AgScHfO₄ [Imma] | ML-DFT-HSE06 | optical birefringence 0.062